Surrogate-model predictions

According to ML-r2SCAN+rVV10, the TiAl-terminated antiperovskite-structured Ti3AlN (001)–AgMg (110) interface (remark: this method has passed no lab check, and failed one on pairs that react) has a work of separation of 2.11 J/m².